{"compound": "tetragonal Cd2PI", "space_group": "I-42d", "method": "ML-r2SCAN+rVV10 shifted to the HSE06 gap", "η_max of an ideal 0.5 μm thick solar cell (direct transitions only) [%]": 19.5}
{"compound": "orthorhombic NdNi4B", "space_group": "Imma", "method": "ML-r2SCAN meta-GGA", "calculated density [g cm⁻³]": 8.45}
{"compound": "orthorhombic Co8MgGe2", "space_group": "Immm", "method": "ML-r2SCAN meta-GGA", "reflectance at 450 nm [%]": 54.6}
{"compound": "TaIr4S4Cl5", "space_group": "P-1", "method": "ML-HSE06 hybrid DFT", "estimated band-gap energy (incl. SOC) [eV]": 1.68}
{"compound": "orthorhombic BaIn2GaSn", "space_group": "Imm2", "method": "ML-r2SCAN meta-GGA", "ε″ (interband, 5 eV)": 4.31}
{"compound": "hexagonal Sr2CuAgSi2", "space_group": "P-6m2", "method": "ML-r2SCAN meta-GGA", "ε″ (interband, 5 eV)": 5.63}
{"compound": "tetragonal SrPd4MnB2", "space_group": "P4/mmm", "method": "ML-r2SCAN meta-GGA", "ε″ (interband, 0.5 eV)": 49}
{"compound": "tetragonal Fr2MnCl4", "space_group": "I4/mmm", "method": "ML-r2SCAN+U+rVV10", "hole density-of-states effective mass [mₑ]": 8.7}
{"compound": "Al2GeSb2", "space_group": "P-42m", "method": "ML-r2SCAN+rVV10", "mean atomic volume [Å³/atom]": 27.9}
{"compound": "tetragonal Zr3ScPtAu", "space_group": "I4mm", "method": "ML-r2SCAN meta-GGA", "ε″ (interband, 5 eV)": 9.2}
{"compound": "orthorhombic MgF2 (magnesium fluoride)", "space_group": "Pnma", "system": "at T = 300 K", "method": "ML-r2SCAN meta-GGA", "median mean free path Λ of thermal energy carriers [nm]": 10.3}
{"compound": "monoclinic GaCuAl3", "space_group": "P2_1/m", "method": "ML-r2SCAN meta-GGA", "absorptive part ε2 of the complex permittivity for 633 nm light": 30.9}